1. MgIr2Sn (space group Cmcm): ML-r2SCAN colour parameter L* 76.9
2. K6NbTa2Te6 (space group No. 2): ML-r2SCAN+rVV10 shifted to the HSE06 gap ideal PCE at 0.5 μm absorber thickness (direct transitions only) 25.4 %